Output of a DFT surrogate for real and hypothetical materials (not calculations).

[ML-DFT-r2SCAN] orthorhombic Ga5La7 (space group #25): compression modulus = 45.3 GPa
[ML-DFT-r2SCAN] LaZrPd2P2 (space group C2/m): plasma frequency = 2.30 eV
[ML-DFT-r2SCAN] HfNb2Tc (space group Immm): plasma frequency = 5.84 eV
[ML-DFT-r2SCAN] Ca4Cd8As7N (space group Pm): ΔH_f = -0.65 eV atom⁻¹
[ML-DFT-r2SCAN] monoclinic Hf3Zr3O10Se2 (space group #14), neutral zirconium monovacancy (V_Zr), Zr-rich chemical potentials: E_f = 8.77 eV
[ML-G0W0 with spin-orbit coupling] orthorhombic Nd2USe5 (space group #62) (remark: 4f levels left out): estimated band gap = 0.97 eV
[an ML model of a dielectric-dependent hybrid + spin-orbit coupling] β-AlGaO3/β-Al0.25In0.5Ga1.25O3 on β-AlGaO3(010) (remark: this method failed a lab check): conduction band offset of β-Al0.25In0.5Ga1.25O3 with respect to β-AlGaO3 = -1.55 eV
[ML-DFT-r2SCAN] In3Ga3Hg5O14 (space group Pc) (remark: without LO-TO splitting): top zone-centre optical mode = 698 cm-1
[ML-DFT-r2SCAN] monoclinic LiY2SbO6 (space group #14): electronic dielectric constant = 3.76
[ML-DFT-r2SCAN] Ca5MgNi4 (space group C2/m): ΔH_f = -0.04 eV atom⁻¹
[ML-r2SCAN+rVV10] orthorhombic Be2AlSbS2 (space group #44), (011) slab: E_vac − E_VBM = 5.40 eV
[ML-DFT-r2SCAN] BaReS3 (space group Pm-3m), (100) surface: surface energy σ = 0.53 J m⁻²
[ML-DFT-r2SCAN] orthorhombic LaLuAu2O6 (space group #57): effective mass (holes) = 2.25 m0
[ML-DFT-r2SCAN] Ra2CdMoO6 (space group P-1): optical dielectric constant calculated with r2SCAN = 4.92
[ML-r2SCAN+rVV10] Ir (100) contact to single-layer arsenene: unrelaxed work of adhesion = 2.55 J m⁻²
[ML-DFT-r2SCAN] Mg14Sn7Bi13S18 (space group P1): ΔH_f = -0.86 eV atom⁻¹